# A fitted model's guesses

| crystal | space group | case | theory | migration energy ΔEm [eV] |
|---|---|---|---|---|
| yttrium aluminum garnet | #230 | Y vacancy migration, ion charge: 3, path: the easiest | ML-HSE06 on a learned potential's paths | 2.9 |